formula & space group & functional & result \\
\hline
Cs3RbLaCe3Cl24 & R3m & ML-r2SCAN+U & valence-band hole effective mass 8.2 m0 \\
C28H26Si2 & #2 & ML-r2SCAN+rVV10 & valence-band hole effective mass 4.5 m0 \\
C22H30N4O12Zn3 & #2 & ML-r2SCAN+rVV10 & valence-band hole effective mass 11.9 m0 \\
C20H25BiO4 & #1 & ML-r2SCAN+rVV10 & valence-band hole effective mass 8.2 m0 \\
Cs2CaSr2S4 & C2/m & ML-r2SCAN+rVV10 & valence-band hole effective mass 1.89 m0 \\
Ca3Mg3O12Te2 & #1 & ML-r2SCAN+rVV10 & valence-band hole effective mass 8.7 m0 \\
CaCdMg2Pb6S10 & #148 & ML-r2SCAN, averaged at 300 K, over all directions & average effective mass of holes 0.45 m0 \\
C4H4KF3O5 & P21/c & ML-r2SCAN+rVV10 & valence-band hole effective mass 20.6 m0 \\
As2BaO8Sn & #12 & ML-r²SCAN & valence-band hole effective mass 2.72 m0 \\
B19H13NiNO5 & C2/c & ML-r2SCAN+rVV10 & valence-band hole effective mass 12.0 m0 \\
Ce2O2Se2Zn & #137 & ML-r²SCAN & valence-band hole effective mass 22.5 m0 \\
Rb2Se6TiY2 & #12 & ML-r2SCAN+rVV10 & valence-band hole effective mass 0.57 m0 \\
Na2Ni(SO4)2 & P-1 & ML-r2SCAN+U & valence-band hole effective mass 8.4 m0 \\
BaF5Tl & #19 & ML-r2SCAN+rVV10, averaged at 300 K & average effective mass of holes 11.2 m0 \\
BaCo2O7Sn2 & #12 & ML-r2SCAN+U & valence-band hole effective mass 5.3 m0 \\
KAmSiS4 & P21 & ML-r2SCAN+rVV10 & valence-band hole effective mass 3.8 m0 \\